Surrogate-model predictions for materials that may not exist

At the ML-r2SCAN+U level, Ba3CdFe2O9 in No. 156 (remark: without LO-TO splitting) shows a highest phonon wavenumber at q = 0 (without LO–TO splitting) of 692 1/cm.